HgSnF6 (space group R-3) by ML-r²SCAN+U and HSE06 → static dielectric constant ε0 6.7
lanthanum(III) molybdate (La2Mo3O12) (space group C2/c) by ML-DFT-r2SCAN → static dielectric constant ε0 12.3
sodium bromide (NaBr) (space group F-43m) by ML-r²SCAN+rVV10 and HSE06 → static dielectric constant ε0 3.76
Mn(TeO3)2 (space group P21/c) by ML-r²SCAN+U → static dielectric constant ε0 12.6
Cd4Hf3O10 (space group I4/mmm) by ML-DFT-r2SCAN → static dielectric constant ε0 48.4
La3GaTe6 (space group Cmc21) by ML-r²SCAN+rVV10 → static dielectric constant ε0 14.8
Fr2AlP2SeS6 (space group I4/mmm) by ML-r²SCAN and r²SCAN+rVV10 → static dielectric constant ε0 6.11
Li6Ca4Zr3O26 (space group P63) by ML-DFT-r2SCAN → static dielectric constant ε0 11.3
LiCa3SbO6 (space group R-3c) by ML-DFT-r2SCAN → static dielectric constant ε0 15.4
Mg2Se3O8 (space group C2/c) by ML-r²SCANh → static dielectric constant ε0 7.6
MgTi2O2(PO4)2 (space group P21/c) by ML-DFT-r2SCAN → static dielectric constant ε0 11.5
Bi2CuZrO6 (space group P1) by ML-r²SCAN+U, with HSE06's ε∞ → static dielectric constant ε0 34.7
LaY3AlGa3Te12 (space group C2/m) by ML-DFT-r2SCAN → static dielectric constant ε0 14.5
SrTlFeO4 (space group Pnma) by ML-DFT-HSE06 → static dielectric constant ε0 18.7
Gd2Re2O7 (space group Fd-3m) by ML-r²SCAN and HSE06 → static dielectric constant ε0 20.2
Cu2WSe4 (space group Cmce) by ML-r²SCAN and r²SCAN+rVV10 → static dielectric constant ε0 7.5